Properties predicted by machine learning for known or invented materials (not first-principles results)

Compound, Method, Remark, Work of separation [J/m^2]
Fdd2 Ba3P4(110) on Cmce Ba2PdF6(100), ML-r2SCAN+rVV10, this method failed a lab check, 1.06
film of Ti3Al(0001) on WS2(0001), ML-r2SCAN+rVV10, this method failed a lab check, 1.56
"film of TaP(001) on FeS(100) [Fm-3m], fit 2", ML-r2SCAN+rVV10, this method failed a lab check, 3.39
film of BaNb7O9(001) on SrWO4(001), ML-r2SCAN+rVV10, this method failed a lab check, 1.02
film of Co2B(101) on ZnSe(110), ML-r2SCAN+rVV10, this method failed a lab check, 1.57
"film of La2O2Se(01-11) on RbLaO2(10-14), fit 2", ML-r2SCAN+rVV10, this method failed a lab check, 0.71
film of FeNi3(110) on Zn2SiO4(21-31), ML-r2SCAN+rVV10, this method failed a lab check, 1.96
film of MnPt(110) on ZrGeTe4(010), ML-r2SCAN+rVV10, this method failed a lab check, 1.30